Surrogate-model predictions

compound, space group, case, method, remark, result
monoclinic ZrO2, P21/c, Sc occupying one Zr site paired with Re occupying one Zr site at nearest-neighbour distance, estimated HSE06, shallow levels aren't counted, thermodynamic -1/-2 level above the valence band 4.93 eV
"In0.5Ga0.5As, with In and Ga in alternate (001) planes (the real alloy is mostly random)", -, F substituting for As paired with the V_As defect at nearest-neighbour distance, ML-estimated HSE06, shallow levels aren't counted, +2/+1 thermodynamic level (from VBM) 0.2 eV
HfZrO4, Pc, "Ge on Hf's site next to Ge on Hf's site, an ordered alloy", estimated HSE06, shallow levels aren't counted, thermodynamic -2/-4 level above the valence band 4.52 eV
bixbyite In2O3, -, first-neighbour pair formed by substitutional Se on the O site and a single Hf atom replacing In, ML-predicted HSE06, shallow levels aren't counted, thermodynamic +7/+5 level above the valence band 0.33 eV
polar orthorhombic HfO2, -, Nb replacing a Hf atom paired with interstitial Cr, ML-predicted HSE06, shallow levels aren't counted, E(0/-1) − E_VBM 4.39 eV
rutile TiO2, P42/mnm, Hf on Ti's site next to Sb on Ti's site, ML-estimated HSE06, shallow levels aren't counted, transition level above valence band (+1/0) 3.07 eV
zinc-blende InP, -, nearest-neighbor pair of a Cu atom at an interstitial site and P replacing an In atom, surrogate HSE06, shallow levels aren't counted, transition level above valence band (+3/+1) 0.39 eV
beta-Ga2O3, C2/m, "F on O's site next to interstitial vanadium (V, which isn't a vacancy)", estimated HSE06 hybrid DFT, shallow levels aren't counted, E(+3/+2) - E_VBM 2.77 eV